Predictions of a model fitted to DFT for materials that may not exist (not simulated directly):

formula & space group & theory & spin-orbit-corrected formation energy per atom [eV/atom] \\
\hline
CaHoGaO4 & Pnma & ML-r²SCAN & -3.11 \\